## GaAs0.75Sb0.25/ZnSe on InP(001)
ML-HSE06 with spin–orbit coupling results
remark: this method failed a lab check
conduction band offset Ec(ZnSe) − Ec(GaAs₀.₇₅Sb₀.₂₅): 0.28 eV

## LaTa10Pd2 (space group Fmmm)
ML-DFT (r2SCAN) results
Drude plasma energy ħΩ_p: 3.50 eV

## Pd₆Ga₂S₉ (space group F222), (001) surface
an ML model of the study of adsorption in HSE06 (starting from r²SCAN+rVV10's structures) results
CO adsorption energy (HSE06): -0.74 eV

## Pt with Co in solid solution (900 K)
ML-DFT (r2SCAN) results
ΔG_seg (bulk → GB): 0.05 eV